Values estimated by a neural network for known or invented materials.

## orthorhombic La-Ca-Bi compound LaCa2Bi2 (space group Cmcm)
ML-r2SCAN+rVV10 results
unscreened plasma energy of free electrons: 2.06 eV

## rhombohedral Hf4CMg3 (space group R-3m)
ML-r2SCAN meta-GGA results
unscreened plasma energy of free electrons: 3.02 eV

## rhombohedral Cu-Y-Mg compound Cu2YMg9 (space group R-3m)
ML-r2SCAN meta-GGA results
unscreened plasma energy of free electrons: 4.33 eV

## tetragonal La2HfAuN (lanthanum hafnium gold nitride) (space group P4/mmm)
ML-r2SCAN meta-GGA results
unscreened plasma energy of free electrons: 3.78 eV

## Zr7Au3N2 (space group Cmmm)
ML-r2SCAN meta-GGA results
unscreened plasma energy of free electrons: 2.74 eV

## rhombohedral ScNbGaC (scandium niobium gallium carbide) (space group R3m)
ML-r2SCAN meta-GGA results
unscreened plasma energy of free electrons: 3.73 eV

## tetragonal Mg-Y-Pd compound MgYPd (space group P4/mmm)
ML-r2SCAN meta-GGA results
unscreened plasma energy of free electrons: 4.52 eV

## MgNi4SiBa2 (space group R3)
ML-r2SCAN meta-GGA results
unscreened plasma energy of free electrons: 2.79 eV

## tetragonal Mg3Zr2Sc4N3 (magnesium zirconium scandium nitride) (space group P-4m2)
ML-r2SCAN meta-GGA results
unscreened plasma energy of free electrons: 2.56 eV

## Y10Ge3Sb3 (space group P-62m)
ML-r2SCAN meta-GGA results
unscreened plasma energy of free electrons: 2.24 eV

## cubic Ba-Cu-Pt compound BaCuPt2 (space group Fd-3m)
ML-r2SCAN meta-GGA results
unscreened plasma energy of free electrons: 3.12 eV

## tetragonal Y-Nb-Sn compound Y4NbSn3 (space group I4/mcm)
ML-r2SCAN meta-GGA results
unscreened plasma energy of free electrons: 1.95 eV

## rhombohedral La5Zr3C8 (lanthanum zirconium carbide) (space group R-3m)
ML-r2SCAN meta-GGA results
unscreened plasma energy of free electrons: 2.67 eV

## Fe3Ni4 (space group I4/mmm)
ML-r2SCAN meta-GGA results
unscreened plasma energy of free electrons: 6.72 eV

## orthorhombic Hf-Ru-Al compound Hf2Ru2Al3 (space group Cmcm)
ML-r2SCAN meta-GGA results
unscreened plasma energy of free electrons: 3.30 eV

## cubic Nb-Fe-Tm-Sn compound NbFeTmSn (space group F-43m)
ML-r2SCAN meta-GGA results
unscreened plasma energy of free electrons: 2.37 eV